README: all listed values are machine-learned estimates of what the stated method would give and should not be cited as calculations or measurements. Some random noise has been added.

The ML-estimated r2SCAN+rVV10 prediction for the work of separation (relaxed, with the impurity staying on whichever surface gives the lower energy) of the interface between Cu(111) and tugarinovite-type MoO2(-101) containing B impurities at 2.5e14 cm⁻² (remark: this method has passed no lab check, and failed one on pairs that react) is 1.9 J/m2.
For substitutional In on the Ge site in the interfacial region of amorphous Zr0.8Sc0.2O1.9/Ge(001) (remark: an idealized interface; a learned potential made the glass), the best-site segregation energy (interface minus semiconductor interior) expected from ML-estimated r2SCAN is -0.4 eV.
Modelling the Ag(111)/CoSi2(111) (fluorite structure) junction incorporating 9.4e14 F atoms per square centimetre (remark: this method has passed no lab check, and failed one on pairs that react) with ML-estimated r2SCAN+rVV10, one finds that the work of separation (relaxed separated slabs minus the joined interface, per unit area, with the impurity on its preferred side) is 0.5 J/m².
ML-estimated HSE06 puts the pairwise binding energy for the nearest-neighbour configuration of C occupying one O site and the Fe interstitial in bixbyite Y2O3 (remark: all defects neutral) at 5.5 eV.
When bixbyite In2O3 with interstitial Cr sitting right next to vanadium at a site normally held by In (remark: all defects neutral) is treated with ML-estimated HSE06, the pairwise binding energy is about 2.0 eV.
Evaluating the binding energy (neutral pair relative to its separate neutral parts, positive if bound) for 3C-SiC containing the As-on-C substitution and a single Ti interstitial as nearest neighbours with ML-estimated HSE06 gives 0.3 eV.
For reference, the ML-estimated HSE06 pairwise binding energy for SiGe (F-43m) with Be occupying one Ge site sitting right next to the Pt_Ge substitutional defect (remark: all defects neutral) is -0.20 eV.
When the interface between Sn(100) and rock salt-type TiN(001) containing B at 0.50 monolayer coverage (remark: this method has passed no lab check, and failed one on pairs that react) is treated with ML-estimated r2SCAN+rVV10, the relaxed adhesion energy (work per area to split the interface, minimized over which surface keeps the impurity) is about 1.44 J/m2.
Applied to S at an interstitial site in the interfacial region of Ti3Pt5/Si(111) (remark: an idealized interface), ML-estimated r2SCAN gives the energy of segregation (dopant at the optimal interface site minus dopant in the semiconductor) as -1.7 eV.
System: a single vacancy directly beside Mo on the C sublattice in diamond; functional: ML-estimated HSE06; defect-pair binding energy (all species neutral, positive for attraction): 8.0 eV.
Our ML-estimated HSE06 estimate of the attachment energy (one extra neutral interstitial joining a neutral cluster, positive if bound) for the Pt_i defect held at a vacancy whose nearest neighbours include two C in Si is about 4.00 eV.
For the Au(001)/SnO2(100) (rutile structure) stack with 2.2 Zr atoms per square nanometre between the layers (remark: this method failed a lab check: a work of adhesion's change between two substrates), we find the ML-estimated r2SCAN+rVV10 separation energy per unit area (after relaxation, impurity kept on the side that minimizes the energy) to be 0.7 J/m2.
Q: What is the ML-estimated r2SCAN energy of segregation (dopant at the optimal interface site minus dopant in the semiconductor) for one Se atom in place of a host Si atom at the Si(110) face beneath a layer of NiP (remark: an idealized interface)? A: -2.2 eV.
Going by ML-estimated r2SCAN+rVV10, the relaxed separation work for Pb(111) deposited over 1.1e15 P atoms per square centimetre on MgF2(110) (rutile structure) (remark: this method failed a lab check: a work of adhesion's change between two substrates) should be 0.56 J/m2.
For a system consisting of a complex of P on the Ca sublattice and interstitial Ru at nearest-neighbour separation in fluorite CaF2, the ML-estimated HSE06 pair binding energy (energy of the isolated neutral defects minus that of the neutral pair) is 3.88 eV.
The ML-estimated r2SCAN functional places the relaxed separation work (lower of the values for leaving the impurity on the film or on the substrate) for Sr(001) bonded to ZrC(001) (rock salt structure) with 13.2 atoms/nm² of S in between (remark: not checked against measurements) at 0.02 J/m².
The ML-estimated HSE06 data give the defect binding energy (pair and separate parts all uncharged, positive means bound) for the first-neighbour pair formed by an extra Zn atom between lattice sites and Te at a site normally held by Ge in germanium as 0.5 eV.
The ML-estimated HSE06 data give the pair binding strength (energy by which the neutral pair lies below its separate neutral constituents) for substitutional Li on the Ge site as a nearest neighbour of substitutional Sc on the Ge site in SiGe as 2.93 eV.
